Estimates for ideal, clean interfaces

NdOCl(001)/trigonal La2O3(0001) interface; estimated r2SCAN+rVV10; work of separation: 0.42 J/m²
P63/mmc Zn(0001) on Cmcm Sr2Ta2O7(010); estimated r2SCAN+rVV10 (remark: this method failed a lab check: work of separation); work of separation: 0.52 J/m²
Fm-3m Cu(100) on Fm-3m YH2(110); estimated r2SCAN+rVV10; work of separation: 1.88 J/m²
Im-3m Li(110) on Pnma SrZrO3(001); estimated r2SCAN+rVV10 (remark: this method failed a lab check: work of separation); work of separation: 1.17 J/m²
NiAl(110)/Sr-terminated SrMoO3(001); estimated r2SCAN+rVV10 (remark: this method has passed no lab check, and failed one on pairs that react); work of separation: 1.21 J/m²
Ti3O(10-10)/InTe(100) interface; estimated r2SCAN+rVV10; work of separation: 2.09 J/m²
RuB2(100)/ThN(111) interface; estimated r2SCAN+rVV10; work of separation: 3.8 J/m²
Co2FeAl(111)/InGaO3(10-12) interface; estimated r2SCAN+rVV10 (remark: this method failed a lab check: work of separation); work of separation: 2.08 J/m²